Mn7W2N9 in C2 by ML-r²SCAN -> max. phonon frequency 813 cm⁻¹